Surrogate-model predictions

[estimated HSE06] cubic ceric oxide, defect pair of Al on the Ce site and Cu on the Ce site: binding energy E_b (energy cost of separating the pair) for neutral pair from neutral constituents = 1.27 eV
[ML-estimated HSE06] diamond cubic silicon [Fd-3m], (Fe_i + W_Si) complex: binding energy E_b (energy cost of separating the pair) for neutral pair from neutral constituents = 0.56 eV